Predictions of a model fitted to DFT:

Q: What does ML-DFT-HSE06 give for a Mg-for-Al substitution (MgAl) in cubic AlAs [F-43m] (remark: further charges may be stable)?
A: The transition level above valence band (0/-1) is 0.12 eV.